Estimates, from a fitted model

# ML-estimated Debye temperature [kelvin]; ML-estimated Youngs modulus [gigapascals]; ML-estimated thermal conductivity λ [W/(m K)]
AuPt$_{2}$, 219, 153, 65
O$_{0.92}$S$_{0.08}$, 200, 12.5, 1.83
Ba3In0.32Co1.68O6, 304, 95, 1.61
LaPt2P2, 275, 162, 14.0
Ag3SbS4, 180, 31.9, 0.487
SrNi$_{2}$Pb$_{2}$, 168, 55, 17.1
AuBi, 123, 46.9, 29.0
Hg(SbS$_{3}$)$_{2}$, 194, 38.7, 1.36
YTe2 [Pmn21], 226, 75, 17.9
BSmNiN, 436, 205, 20.9
Pb$_{1.74}$Bi$_{0.26}$Pd, 157, 61, 13.7
Ta$_{0.87}$Fe$_{1.13}$, 367, 275, 6.5
La$_{3}$Co$_{2}$B$_{2}$N$_{3}$ [I4/mmm, No. 139], 365, 182, 12.3
SrScSn [I4/mmm, No. 139], 250, 76, 2.12
Pb$_{0.9}$Cd$_{0.1}$Te, 167, 58, 1.19
Ti$_{2}$Ir$_{3}$, 338, 285, 15.1
Tb$_{2}$NiS$_{2}$Te$_{2}$O$_{14}$, 351, 85, 1.71
Ni$_{2}$Au, 290, 156, 65
Gd$_{0.3}$Lu$_{0.7}$Co$_{2}$Ga$_{2}$C, 351, 179, 6.3
AsRuSi, 439, 241, 9.8
Au$_{0.4}$Mn$_{0.6}$, 268, 135, 34.5
BrMn$_{2}$, 224, 51, 3.07
W$_{4.9}$Mo$_{0.1}$SiB$_{2}$, 434, 430, 22.8
EuYbBaGe5N9, 444, 191, 6.3
MnNiP, 413, 198, 6.9
PtSiPd$_{2}$, 296, 180, 11.7
SrCdSn, 224, 65, 1.66
TiYb$_{2}$Sn, 198, 71, 1.90
FeAs$_{3}$, 407, 213, 6.1
Mn$_{0.998}$Ca$_{0.002}$O$_{2}$, 697, 256, 20.2
Hf2CoCaO6, 461, 216, 2.74
Mn$_{2}$GaRh, 362, 179, 8.0